Surrogate-model predictions

## P4/mmm FePt(100) on Pnma YFeO3(100)
estimated r2SCAN+rVV10 results
remark: this method failed a lab check: work of separation
work of separation (WoS): 2.3 J m⁻²

## cubic Yb(111) on rhombohedral MoB2(01-12)
estimated r2SCAN+rVV10 results
work of separation (WoS): 2.6 J m⁻²

## cubic HfW2(100) on hexagonal YB2(11-20)
estimated r2SCAN+rVV10 results
work of separation (WoS): 3.9 J m⁻²

## cubic SrHg(110) on cubic ScPtSb(110)
estimated r2SCAN+rVV10 results
remark: this method failed a lab check: work of separation
work of separation (WoS): 1.6 J m⁻²

## cubic Ge(100) on cubic Si(100)
estimated r2SCAN+rVV10 results
work of separation (WoS): 2.5 J m⁻²

## tetragonal Y2BiO2(101) on hexagonal Zr3Al3C5(0001)
estimated r2SCAN+rVV10 results
work of separation (WoS): 1.6 J m⁻²

## cubic LaRh2(110) on antiperovskite K3OI(110)
estimated r2SCAN+rVV10 results
remark: this method failed a lab check: work of separation
work of separation (WoS): 1.2 J m⁻²

## trigonal Zr5Te6(10-11) on tetragonal CoPt(101)
estimated r2SCAN+rVV10 results
work of separation (WoS): 1.6 J m⁻²

## tetragonal CrO2(100) on AlB2-type YSi2(10-10)
estimated r2SCAN+rVV10 results
work of separation (WoS): 1.9 J m⁻²

## orthorhombic CoAsS(010) on cubic AlAs(110)
estimated r2SCAN+rVV10 results
work of separation (WoS): 1 J m⁻²

## hexagonal Hf5Ge3(10-10) on fcc Ac(100)
estimated r2SCAN+rVV10 results
work of separation (WoS): 2.4 J m⁻²

## I4/mmm VNi3(001) on Fm-3m MgO(100)
estimated r2SCAN+rVV10 results
remark: this method failed a lab check: work of separation
work of separation (WoS): 1.1 J m⁻²

## cubic Fe4N(111) on hexagonal Cd(0001)
estimated r2SCAN+rVV10 results
work of separation (WoS): 2.4 J m⁻²

## cubic LaNi2(111) on CaCu5-type ThIr5(11-21)
estimated r2SCAN+rVV10 results
work of separation (WoS): 3.5 J m⁻²

## Pmn21 WTe2(001) on Fm-3m AgBr(111)
estimated r2SCAN+rVV10 results
remark: this method failed a lab check: work of separation
work of separation (WoS): 0.4 J m⁻²

## Fm-3m RbH(110) on Pnma Sr3SiO(010)
estimated r2SCAN+rVV10 results
work of separation (WoS): 0.6 J m⁻²

## cubic LaPt2(100) on MAX-phase Ti2GaN(0001)
estimated r2SCAN+rVV10 results
work of separation (WoS): 3.8 J m⁻²

## monoclinic Ta2Te3(20-1) on cubic Mo3Ge(110)
estimated r2SCAN+rVV10 results
work of separation (WoS): 1.7 J m⁻²

## bcc Na(110) on cubic ZnGa2O4(110)
estimated r2SCAN+rVV10 results
remark: this method failed a lab check: work of separation
work of separation (WoS): 1.6 J m⁻²

## rock-salt MgO(100) on orthorhombic Y3TaO7(010)
estimated r2SCAN+rVV10 results
work of separation (WoS): 0.5 J m⁻²

## cubic ZrMo2(110) on perovskite YScO3(100)
estimated r2SCAN+rVV10 results
remark: this method failed a lab check: work of separation
work of separation (WoS): 2.4 J m⁻²

## orthorhombic IrSi(101) on cubic PbTe(100)
estimated r2SCAN+rVV10 results
remark: this method failed a lab check: work of separation
work of separation (WoS): 1.1 J m⁻²

## P6/mmm ScB2(11-20) on Pm-3m ScPt3(100)
estimated r2SCAN+rVV10 results
work of separation (WoS): 4.4 J m⁻²

## Re(0001) on InTaO4(−111) (wolframite structure)
estimated r2SCAN+rVV10 results
remark: this method failed a lab check: a work of adhesion's change between two substrates
interfacial cleavage energy: 1.5 J m⁻²

## fcc Pt(110) on orthorhombic Pt3Ge2(101)
estimated r2SCAN+rVV10 results
work of separation (WoS): 3.5 J m⁻²

## mullite-type Bi2Al4O9(010) on cubic MgAl2O4(110)
estimated r2SCAN+rVV10 results
work of separation (WoS): 0.8 J m⁻²

## rhombohedral CdCl2(0001) on hexagonal GaN(10-10)
estimated r2SCAN+rVV10 results
work of separation (WoS): 0.3 J m⁻²

## AuCu3-type TmIn3(111) on WC-type MoP(10-11)
estimated r2SCAN+rVV10 results
work of separation (WoS): 2.7 J m⁻²

## orthorhombic Pt3Ge2(100) on hexagonal V2AlC(0001)
estimated r2SCAN+rVV10 results
work of separation (WoS): 4.4 J m⁻²

## orthorhombic V2B3(010) on trigonal MgAl2C2(0001)
estimated r2SCAN+rVV10 results
remark: this method failed a lab check: work of separation
work of separation (WoS): 3.1 J m⁻²

## hexagonal Sm(0001) on hexagonal PdTe(10-10)
estimated r2SCAN+rVV10 results
work of separation (WoS): 2.6 J m⁻²

## cubic ScSb(100) on cubic GaN(100)
estimated r2SCAN+rVV10 results
remark: this method failed a lab check: work of separation
work of separation (WoS): 2.4 J m⁻²